A fitted model's guesses for possibly hypothetical materials

HfO2–Nb2O5 glass (67.5 mol% HfO2, 32.5 mol% Nb2O5)
functional: ML-r2SCAN+rVV10
remark: a learned potential made the glass
Young's modulus (Y): 105 GPa

amorphous B76La24 oxynitride with 46% N
functional: ML-r2SCAN+rVV10
remark: a learned potential made the glass
Young's modulus (Y): 78 GPa

glassy Nb87As13 (at.%)
functional: ML-r2SCAN+rVV10
remark: a learned potential made the glass
Young's modulus (Y): 124 GPa

Ga2O3-In2O3 glass (48 mol% In2O3, balance Ga2O3)
functional: ML-r2SCAN+rVV10
remark: a learned potential made the glass
Young's modulus (Y): 113 GPa

GeO2-SiO2 glass (molar ratio 82:18)
functional: ML-r2SCAN+rVV10
remark: a learned potential made the glass
Young's modulus (Y): 46.6 GPa

Ge10Te64Se26 glass (at.%)
functional: ML-r2SCAN+rVV10
remark: a learned potential made the glass
Young's modulus (Y): 17.8 GPa

amorphous In62Mg25Zr13 oxide
functional: ML-r2SCAN+rVV10
remark: a learned potential made the glass
Young's modulus (Y): 115 GPa

amorphous Co42B56Si2
functional: ML-DFT (r2SCAN)
remark: a learned potential made the glass; the modulus is about 15% above a fully relaxed glass's
Young's modulus (Y): 229 GPa

amorphous Hf77C13Y10 oxide
functional: ML-r2SCAN+rVV10
remark: a learned potential made the glass
Young's modulus (Y): 137 GPa

ZnO–GeO2–Al2O3 glass (68.4 mol% ZnO, 28 mol% GeO2, 3.6 mol% Al2O3)
functional: ML-r2SCAN+rVV10
remark: a learned potential made the glass
Young's modulus (Y): 86 GPa

Ta2O5–Sc2O3–MgO glass (50 mol% Ta2O5, 28.6 mol% Sc2O3, 21.4 mol% MgO)
functional: ML-r2SCAN+rVV10
remark: a learned potential made the glass
Young's modulus (Y): 111 GPa

Si0.58Al0.25Ba0.17O1.33N0.25 glass
functional: ML-r2SCAN+rVV10
remark: a learned potential made the glass
Young's modulus (Y): 82 GPa